Estimates for ideal, clean interfaces

With ML-predicted r2SCAN+rVV10, we obtain for a TiAl (001)/Pm (0001) junction a work of separation of 2.84 J/m².
With ML-predicted r2SCAN+rVV10, we obtain for a PrHg (100)/Sm₂O₂Se (011̄1) junction (remark: this method failed a lab check: work of separation) a work of separation of 2.01 J/m².
With ML-predicted r2SCAN+rVV10, we obtain for Cu(001) on B-ended AlB2(0001) (aluminium diboride structure) (remark: this method has passed no lab check, and failed one on pairs that react) a work of separation of 3.28 J/m².
Calculations on Pm-3m PrB6(111) on Fm-3m CeO2(111) with ML-predicted r2SCAN+rVV10 (remark: this method failed a lab check: work of separation) yield a work of separation of 1.46 J/m².
Calculations on a Ti₅Si₄ (001)/PtAl (110) junction with ML-predicted r2SCAN+rVV10 yield a work of separation of 3.52 J/m².
Calculations on a LaCu₂ (101̄0)/AlInP₂ (100) [zincblende (110)] junction with ML-predicted r2SCAN+rVV10 (remark: this method failed a lab check: work of separation) yield a work of separation of 1.99 J/m².
Calculations on a V (111)/CoSi₂ (110) junction with ML-predicted r2SCAN+rVV10 yield a work of separation of 4.58 J/m².
Calculations on a Cu₂ZnSnSe₄ (100)/CeO₂ (110) junction with ML-predicted r2SCAN+rVV10 yield a work of separation of 0.35 J/m².